Estimated by a model fitted to DFT

monoclinic HfO2 (P21/c), Na on Hf's site next to Ta on Hf's site; ML-estimated HSE06 (remark: shallow levels aren't counted); transition level above valence band (0/-2): 1.39 eV
hafnon, HfSiO4, Y substituting for Hf next to the Se-on-O substitution; ML-predicted HSE06 (remark: shallow levels aren't counted); position of the +2/+1 level above the VBM: 0.91 eV
4H-SiC, first-neighbour pair formed by one Mn atom in place of a host C atom and a single Pd atom replacing Si; surrogate HSE06 (remark: shallow levels aren't counted); ε(0/-1) above the valence band maximum: 1.74 eV
HfZrO4 (Pc), Fe on Zr's site next to a vacancy of O, an ordered alloy; ML-HSE06 (remark: shallow levels aren't counted); ε(-3/-4) − E_V: 5.38 eV
alpha-quartz SiO2 (P3221), complex of B substituting for Si and an extra, interstitial O atom; ML-HSE06 (remark: shallow levels aren't counted); thermodynamic -1/-3 level above the valence band: 5.49 eV
bixbyite In2O3, one Fe atom in place of a host In atom with Na at a site normally held by In as its nearest neighbour; surrogate HSE06 (remark: shallow levels aren't counted); thermodynamic -1/-2 level above the valence band: 1.55 eV
β-Si3N4 (P63/m), Sr occupying one Si site with Li at an interstitial site as its nearest neighbour; estimated HSE06 (remark: shallow levels aren't counted); +2/+1 thermodynamic level (from VBM): 0.04 eV
wurtzite AlN, Fe_Al-O_i pair; ML-predicted HSE06 (remark: shallow levels aren't counted); E(-2/-3) − E_VBM: 4.63 eV
baddeleyite (ZrO2), F_O-Fe_i pair; surrogate HSE06 (remark: shallow levels aren't counted); transition level above valence band (+4/+3): 1.44 eV